Rough figures, taken from calculations and perturbed at random.

Modelling the Co–vacancy pair moving on the Nb sublattice in Nb (niobium metal) (Im-3m, no. 229, bcc) with approximate r2SCAN, one finds that the E<sub>m</sub> (3D) is about 1.4 eV.
Applied to Ru hopping between interstitial positions in LaAlO<sub>3</sub> (lanthanum aluminum oxide) (R-3c, no. 167, rhombohedral, 1+ charge state, unpaired electrons: 1), approximate HSE06 gives the E<sub>m</sub> (3D) as about 2.2 eV.
If approximate r2SCAN is used for the Ge–vacancy pair moving on the Nb sublattice in Nb (niobium metal) (Im-3m, no. 229, bcc), the resulting E<sub>m</sub> (3D) is 0.6 eV.
In the approximate HSE06 description of Fe hopping between interstitial positions in SiC (carborundum) (F-43m, no. 216, 3C, neutral charge state, unpaired electrons: 2), the E<sub>m</sub> (3D) is 3.36 eV.
With exchange and correlation described by approximate r2SCAN, the E<sub>m</sub> (3D) for the W–vacancy pair moving on the Ti sublattice in TiSi<sub>2</sub> (titanium disilicide) (Fddd, no. 70, C54) (remark: In r2SCAN the search met a form with two or more host atoms on other elements' sites, 1.3 eV under the path's top) is about 5.0 eV.
Using approximate HSE06, we find that the E<sub>m</sub> (3D) for the Be–vacancy pair moving on the Ga sublattice in GaP (gallium(III) phosphide) (F-43m, no. 216, zinc-blende, 4- charge state) (remark: The guest and the vacancy have formal charges of one sign, so they may repel, and be kept together only by the definition) is about 2.52 eV.
Result for Sb migration by the interstitial mechanism in Ga2O3 (C2/m, β-phase, charge +3), approximate HSE06 level, migration energy (E<sub>m</sub>) parallel to [0 1 0]: 1.0 eV.
The short answer is that the approximate r2SCAN E<sub>m</sub> (3D) for Fe hopping between interstitial positions in AlAs (aluminium arsenide) (F-43m, no. 216, zinc-blende, 1+ charge state, unpaired electrons: 3) is about 0.55 eV.
If you need the migration energy (E<sub>m</sub>) parallel to [0 1 0] for K hopping between interstitial positions in InGaZnO<sub>4</sub> (indium gallium zinc oxide) (P2/m, no. 10, ordered crystalline, 1+ charge state) (remark: r2SCAN's barrier changed by -0.36 eV from the smaller supercell to the larger, so it may not be converged in the cell's size; In r2SCAN a form with the displaced host atom further from the guest, or the host further rearranged, lies up to 0.2 eV below the lowest compact form), approximate r2SCAN gives about 1.40 eV.
Approximate r2SCAN | Si migration by the vacancy mechanism in Cu (Fm-3m, fcc, on Cu's site, paired with a vacancy of Cu) | E<sub>m</sub> (3D) | about 0.70 eV
The approximate HSE06 value of the E<sub>m</sub> (3D) for As migration by the interstitial mechanism in LiTaO3 (R3c, rhombohedral, charge +3) is about 3.15 eV.
The entry for Ti migration by the vacancy mechanism in GaN (P63mc, wurtzite, on Ga's site, paired with a vacancy of Ga, charge -2) records the approximate r2SCAN (0 0 1) in-plane migration barrier as 2.52 eV.
For Ge hopping between interstitial positions in AlAs (aluminium arsenide) (F-43m, no. 216, zinc-blende, 2+ charge state), approximate r2SCAN gives the E<sub>m</sub> (3D) as 1.87 eV.
Our approximate HSE06 estimate of the E<sub>m</sub> (3D) for C hopping between interstitial positions in AlAs (aluminium arsenide) (F-43m, no. 216, zinc-blende, neutral charge state, unpaired electrons: 2) (remark: The search reached its limit of time before it had tried every likely hop, so a lower path is likelier than usual; If the spin changes on the way, to 0 unpaired electrons, the barrier in r2SCAN could be as low as 0.93 eV; If the spin changes on the way, to 0 unpaired electrons, the barrier in HSE06 could be as low as 0.80 eV) is about 1.85 eV.
Based on approximate HSE06, the E<sub>m</sub> (3D) for As hopping between interstitial positions in Al<sub>2</sub>O<sub>3</sub> (aluminium oxide) (R-3c, no. 167, corundum, 1- charge state) is estimated at about 1.15 eV.
The E<sub>m</sub> (3D) obtained with approximate r2SCAN for F hopping between interstitial positions in In<sub>2</sub>O<sub>3</sub> (indium sesquioxide) (Ia-3, no. 206, bixbyite, 1- charge state) is about 1.9 eV.
[approximate HSE06] The E<sub>m</sub> (3D) for Ti migration by the interstitial mechanism in ZnS (F-43m, zinc-blende, charge +1, unpaired electrons: 3) (remark: If the spin changes on the way, to 1 unpaired electrons, the barrier in r2SCAN could be as low as 1.22 eV; If the spin changes on the way, to 1 unpaired electrons, the barrier in HSE06 could be as low as 1.34 eV) is 1.21 eV.
For Ti hopping between interstitial positions in Y<sub>2</sub>O<sub>3</sub> (yttrium(III) oxide) (Ia-3, no. 206, bixbyite, 2+ charge state, unpaired electrons: 2), the E<sub>m</sub> (3D) at the approximate HSE06 level of theory is about 1.9 eV.
